Estimated by a model fitted to DFT

| Crystal | Method | Remark | Work of separation [J/m²] |
|---|---|---|---|
| Fm-3m PaAs(100) on P-3m1 Mg3Sb2(01-11) | surrogate r2SCAN+rVV10 | this method failed a lab check: work of separation | 0.68 |
| I-4 Zr3Te(110)/Pnma NaMgF3(010) interface | surrogate r2SCAN+rVV10 | this method failed a lab check: work of separation | 1.04 |